Machine-learning estimates, not calculations

Task: estimate the estimated r²SCAN+rVV10 result for Pnma CaSc2O4(100) on F-43m BP(111)B.
Answer: work of interfacial separation 1 J/m2

Task: estimate the estimated r²SCAN+rVV10 result for Pm-3m NbO(100) on Fd-3m Ti2C(100).
Answer: work of interfacial separation 5.3 J/m2

Task: estimate the estimated r²SCAN+rVV10 result for Fm-3m Pd(111) on R-3m SmSI(0001) (remark: this method failed a lab check: work of separation).
Answer: work of interfacial separation 0.6 J/m2

Q: What does estimated r²SCAN+rVV10 give for La2Si2O7 (011) covered by cubic ZnS (110)?
A: The work of interfacial separation is 0.8 J/m2.

Task: estimate the estimated r²SCAN+rVV10 result for PbSb2O6 (10-11) covered by Ni2B (110) (remark: this method failed a lab check: work of separation).
Answer: work of interfacial separation 2 J/m2

Task: estimate the estimated r²SCAN+rVV10 result for InN (11-20) covered by BaNb4O6 (001) (remark: this method failed a lab check: work of separation).
Answer: work of interfacial separation 2.1 J/m2

Task: estimate the estimated r²SCAN+rVV10 result for Pm-3m RuAl(100) on Fm-3m ErAs(100).
Answer: work of interfacial separation 4 J/m2

Q: What does estimated r²SCAN+rVV10 give for LiF (100) covered by PdCoO2 (0001) (remark: this method failed a lab check: work of separation)?
A: The work of interfacial separation is 0.9 J/m2.

Task: estimate the estimated r²SCAN+rVV10 result for TaNi3 (100) covered by monoclinic MoO2 (10-1).
Answer: work of interfacial separation 2.5 J/m2

Q: What does estimated r²SCAN+rVV10 give for W5Si3 (100) covered by fcc Co (111)?
A: The work of interfacial separation is 2.9 J/m2.

Task: estimate the estimated r²SCAN+rVV10 result for BeTe (110) covered by Ge3N4 (10-10).
Answer: work of interfacial separation 2.3 J/m2

Q: What does estimated r²SCAN+rVV10 give for SrAgP (10-10) covered by Pd4Se (100) (remark: this method failed a lab check: work of separation)?
A: The work of interfacial separation is 2 J/m2.

Q: What does estimated r²SCAN+rVV10 give for ScPO4 (100) covered by Zr (10-11) (remark: this method failed a lab check: work of separation)?
A: The work of interfacial separation is 1.8 J/m2.

Q: What does estimated r²SCAN+rVV10 give for Rh (111) on an YTaO4 (010) substrate (remark: this method failed a lab check: a work of adhesion's change between two substrates)?
A: The work of separation (WoS) is 1 J/m2.

Task: estimate the estimated r²SCAN+rVV10 result for orthorhombic BaTiO3 (100) covered by KI (100).
Answer: work of interfacial separation 0.4 J/m2

Task: estimate the estimated r²SCAN+rVV10 result for PtS (101) covered by AlF3 (01-12).
Answer: work of interfacial separation 0.4 J/m2